Nb–P glass (90 at.% Nb and 10 at.% P) by ML-r2SCAN+rVV10 (remark: a learned potential made the glass) => E_form -0.1 eV per atom